crystal & symmetry & system & theory & result \\
\hline
Ca10Cu12Si3Ag2Ge5 & P31m, no. 157 & - & ML-DFT-r2SCAN & compression modulus 67 GPa \\
ScZr2Rh & P-1, no. 2 & neutral zirconium vacancy, Zr-rich & ML-DFT-r2SCAN & E_form 2.36 eV \\